These calculated values have been blurred a little, so none is exact.

Property: VBM of the bottom layer relative to the top layer; system: WSe2 on In2Se3-oct (remark: unreliable, as it has next to no gap; this method failed a lab check: barrier for holes); approximate r²SCAN+rVV10 with HSE06 band edges value: about -1.75 eV.
If approximate r²SCAN+rVV10 with HSE06 band edges is used for a bilayer with Mo0.5W0.5Te2 on top of PtTeSe (remark: this method failed a lab check: barrier for holes), the resulting VBM of the bottom layer relative to the top layer is about -0.65 eV.
The approximate r²SCAN+rVV10 with HSE06 band edges result for the VBM of the bottom layer relative to the top layer of Cu2WS4 on WTe2 (remark: this method failed a lab check: barrier for holes) is about 1.23 eV.
In this work, the VBM of the bottom layer relative to the top layer for a bilayer with WTeSe on top of PtTe2 (remark: this method failed a lab check: barrier for holes) at the approximate r²SCAN+rVV10 with HSE06 band edges level is about 0.91 eV.
What does approximate r²SCAN+rVV10 with HSE06 band edges give for the VBM of the bottom layer relative to the top layer of a bilayer with WSeS on top of PdS2 (remark: this method failed a lab check: barrier for holes)? about -0.67 eV.
Approximate r²SCAN+rVV10 with HSE06 band edges puts the VBM of the bottom layer relative to the top layer for a bilayer with Mo0.25W0.75Te2 on top of SnS (remark: this method failed a lab check: barrier for holes) at about -0.90 eV.
